TaTi2N2 (R-3m) by ML-DFT (r2SCAN) => DOS at the Fermi level 0.536 per eV per atom
SnPdZr (P6̄2c, no. 190) by ML-DFT (r2SCAN) => vibrational free energy at 1000 K -427 meV per atom
LiLa2Al6Zn3Co6 (Cmmm) by ML-DFT (r2SCAN) => mass density 5.86 g/cm3
ZnPtPdSc (Pmmm, no. 47) by ML-DFT (r2SCAN) => spin-orbit-corrected cohesive energy E_coh 4.60 eV per atom